A fitted model's guesses (not calculations):

Tl solute in Cu at 900 K was studied in ML-r2SCAN, where its free energy of segregation to grain boundaries equals -0.72 eV.